Machine-learning estimates, not calculations

[ML-predicted r²SCAN+rVV10] Ti₃AlN(100) on top of Na(110): work of separation = 1 J/m²
[ML-predicted r²SCAN+rVV10] SiC(110) (F4̄3m) on top of CsF(100): work of separation = 0.9 J/m²